The numbers that follow are not calculations or measurements: all are machine-learned estimates of what the specified method would give. Some random noise has been added.

The segregation energy per dopant atom that ML-predicted r2SCAN assigns to the Mn interstitial at the plane of contact between Zr2Si and Ge(111) (remark: an idealized interface) is -2.85 eV.
The predicted best-site segregation energy for substitutional Zn sitting between the Hf5Ga3 film and the SiGe(110) surface (remark: an idealized interface), using ML-predicted r2SCAN, is -1.24 eV.
We consider the As_Si substitutional defect at the boundary between Si(001) and a film of amorphous Hf2La2O7 (remark: an idealized interface; a learned potential made the glass), for which the ML-predicted r2SCAN minimum segregation energy (interface minus semiconductor interior, at the most favourable site) is -0.1 eV.
For reference, the ML-predicted r2SCAN best-site segregation energy (interface minus semiconductor interior) for an extra F atom between lattice sites at the plane of contact between GdSi and Ge(001) (remark: an idealized interface) is -4.1 eV.
The predicted best-site segregation energy (interface minus semiconductor interior) for an interface between Au and Ge(001) containing a substitutional Al atom (remark: an idealized interface), using ML-predicted r2SCAN, is -0.5 eV.
Property: bulk-to-interface transfer energy (dopant energy at the best interface site minus that in the semiconductor); system: an interface between Zr5Si3 and Ge(110) containing Sb on a host lattice site (remark: an idealized interface); ML-predicted r2SCAN value: -1.36 eV.
According to ML-predicted r2SCAN, the minimum segregation energy (interface minus semiconductor interior, at the most favourable site) for Zn at an interstitial site at the interface between YIn3 and Si(110) (remark: an idealized interface) equals -2.5 eV.
Note that the ML-predicted r2SCAN energy of segregation (dopant at the optimal interface site minus dopant in the semiconductor) for a substitutional Sn atom at the junction of Pt2Si and Si(111) (remark: an idealized interface) is -0.59 eV.
